film of hexagonal Mo$_2$GaC(0001) on tetragonal copper(I) sulfide (101) | ML-r2SCAN+rVV10 with HSE06 band edges (remark: this method failed a lab check) | Schottky barrier height for electrons 0.6 eV
trigonal beryllium fluoride (10$\bar{1}$0) on a eulytite-type bismuth germanate (110) substrate | ML-r2SCAN+rVV10 with HSE06 band edges | valence band step from Bi$_4$Ge$_3$O$_{12}$ to BeF$_2$ -3.6 eV
CuNdO$_2$ in P6$_3$/mmc, interstitial copper | ML-r2SCAN with HSE06 band edges (remark: further charges may be stable; 4f levels left out) | donor level (1+/0) above E$_v$ 2.6 eV
Mn solute in Co at 650 K | ML-r²SCAN | Gibbs free energy of grain boundary segregation -0.3 eV
AlAs$_2$Cs$_2$Li(114) surface in P$\bar{4}$m2, from the bulk band edges | ML-HSE | VBM depth below vacuum 2.8 eV
SmLuO3 in Pnma | ML-r²SCAN | static ε$_r$ 30
BaIn$_2$S$_2$Te$_2$ in Cccm, erbium at the barium position, in the growth that favours it most | ML-r2SCAN+rVV10 with HSE06 band edges (remark: further charges may be stable) | midgap formation energy 1.3 eV
a-Fe$_{66}$Co$_{14}$W$_{12}$Ga$_8$ | ML-r²SCAN (remark: a learned potential made the glass) | density (d) 9.7 g/cc
melt-quenched amorphous 32Al$_2$O$_3$·32Ta$_2$O$_5$·36.1ZrO$_2$ | ML-r2SCAN with HSE06's shift (remark: a learned potential made the glass; this method failed a lab check) | predicted optical band gap E$_g$ from the Tauc plot 4.9 eV
TiP2O6F2 in P21 | ML-r2SCAN+rVV10 | m$_e$* 5 mₑ
amorphous Ti36P27Si20Ba17 oxide | ML-r2SCAN with HSE06's shift (remark: a learned potential made the glass; this method failed a lab check) | predicted optical band gap E$_g$ from the Tauc plot 4.4 eV
film of orthorhombic titanium digermanide (111) on cubic lead sulfide (100) | ML-r2SCAN+rVV10 with HSE06 band edges (remark: this method failed a lab check) | Schottky barrier height for electrons 0.0 eV
F$_5$Hf$_5$Nb$_3$O$_{20}$Ta$_2$ in P3$_1$ | ML-r²SCAN | compression modulus 182 GPa
amorphous Al51Si36Sc13 oxynitride with 34% N | ML-r²SCAN (remark: a learned potential made the glass) | ΔE$_{form}$ -2.4 eV/atom
LuPt$_2$Si(011) surface in Pnma | ML-GGA-PBEsol | work function Φ 3.3 eV
Co$_2$MnSe$_4$ in Fd$\bar{3}$m | ML-r2SCAN+rVV10 | m$_e$* 0.7 mₑ
CaNi$_{12}$P$_3$(112) surface in P4/mmm | ML-RPBE | ΔE_N (RPBE) -0.4 eV
tungsten(110)/B-terminated hafnium diboride (0001) stack | ML-r2SCAN+rVV10 (remark: this method failed a lab check) | work of separation 6.2 J/m^2
In$_3$Pt/zirconia interface | ML-r²SCAN (remark: a learned potential made the glass) | unrelaxed work of separation 0.5 J/m^2
HgLi$_4$Sb$_2$ in R$\bar{3}$m | ML-HSE | predicted band gap E$_g$ 0.7 eV
X1 phase O$_5$SiY$_2$ | ML-r²SCAN | average linear thermal expansivity at T = 300 K 7 ×10⁻⁶ K⁻¹
film of hexagonal LiPd(10$\bar{1}$1) on orthorhombic calcium sulfate (001) | ML-r2SCAN+rVV10 with HSE06 band edges (remark: this method failed a lab check) | Schottky barrier height for electrons 2.7 eV
Ba$_3$Ca$_3$Pt$_2$S$_4$ in P$\bar{1}$ | ML-r²SCAN | m$_e$* 0.7 mₑ
CsScSeTe in P6$_3$mc | ML-r2SCAN+rVV10 | m$_e$* 0.7 mₑ
F-43m GaP(110) on I4/mcm Hf2Si(101) | ML-r2SCAN+rVV10 (remark: this method failed a lab check) | work of separation 2.2 J/m^2
CrNaP$_2$S$_6$ in P2$_1$/c | ML-r²SCAN | ion-clamped dielectric constant (r²SCAN) 5.4
LuO$_6$RbWZn in P2$_1$, nitrogen at the oxygen position | ML-r2SCAN with HSE06 band edges (remark: further charges may be stable) | donor level (1+/0) above E$_v$ 1.5 eV
1L bismuth oxychloride supported on purple plague (111) | ML-r2SCAN+rVV10 | unrelaxed work of separation W$_{sep}$ 0.4 J/m^2
F$_3$MgO$_2$ in P2/m | ML-r2SCAN+rVV10 | effective mass of a hole (m*$_h$) 13 mₑ
BLu$_2$Te$_4$Y$_3$ in Fmm2 | ML-r2SCAN+rVV10, quasi-harmonic to first order | α$_V$/3 at 300 K (r2SCAN) 11 ×10⁻⁶ K⁻¹
α-Pt$_2$Si(101)/tetragonal Ga$_2$AsP(100) [zincblende (110)] stack | ML-r2SCAN+rVV10 (remark: this method failed a lab check) | work of separation 1.7 J/m^2
Ge$_3$Ni$_4$PdZn$_2$ in P$\bar{4}$m2 | ML-r²SCAN | G-modulus 37 GPa